Machine-learning estimates for real and hypothetical materials:

At the ML-DD-r2SCANH with spin-orbit coupling level, AuCoF6 (No. 166) shows a predicted E_gap of 4.04 eV. According to ML-HSE06, CdCoO4Rh (No. 91) has a predicted E_gap of 2.51 eV. At the ML-HSE06+D3 level, N2ThZn (No. 156) shows a predicted E_gap of 2.99 eV. According to ML-HSE06, Mg3Mn3Ni2O8 (No. 21) has a predicted E_gap of 3.34 eV. At the ML-HSE06 level, Mg2Pd5Rh16Tl (No. 2) shows a predicted E_gap of 0.00 eV. According to ML-HSE06, SrMgBiF (P4/nmm) has a predicted E_gap of 1.48 eV. According to ML-HSE06, CaB2O(OH)6·2H2O (No. 2) has a predicted E_gap of 7.18 eV. According to ML-HSE06, NbO4Sb (No. 113) has a predicted E_gap of 3.10 eV. At the ML-HSE06 level, Co3PS8 (No. 1) shows a predicted E_gap of 0.77 eV. According to ML-HSE06, Ca2CdO6Pt (No. 14) has a predicted E_gap of 0.43 eV. According to ML-HSE06, GdY3Zn4O10 (P-1) has a predicted E_gap of 4.20 eV. At the ML-DD-RSH-CAM with spin-orbit coupling level, ordered MgTe0.75Se0.25 (No. 31) shows a predicted E_gap of 3.78 eV. According to ML-HSE06, B2 ReTi has a predicted E_gap of 0.00 eV. According to ML-HSE06, Be2LiTe4Tl (No. 31) has a predicted E_gap of 1.31 eV. At the ML-HSE06 level, O6Pt2Sn (No. 13) shows a predicted E_gap of 2.58 eV. At the ML-HSE06 level, Be3O5Zn2 (No. 62) shows a predicted E_gap of 4.69 eV. According to ML-HSE06, Ca3Hf3N8W (No. 166) has a predicted E_gap of 1.30 eV. At the ML-HSE06 level, CaYGaGeTe2 (Fmmm) shows a predicted E_gap of 0.00 eV. At the ML-HSE06 level, Al8CuO32W7 (No. 5) shows a predicted E_gap of 1.46 eV. According to ML-HSE06+D3, LiBePS4 (I-4) has a predicted E_gap of 3.75 eV. According to ML-HSE06, Mn3O24Sn4Ti37 (No. 71) has a predicted E_gap of 0.00 eV. According to ML-HSE06, Pb8Zr5Hf3O24 (Pm) has a predicted E_gap of 3.67 eV. At the ML-HSE06 level, C5H4N2O5Sr (R3c) shows a predicted E_gap of 5.36 eV. According to ML-HSE06, ZnNiRuSn (F-43m) has a predicted E_gap of 0.00 eV.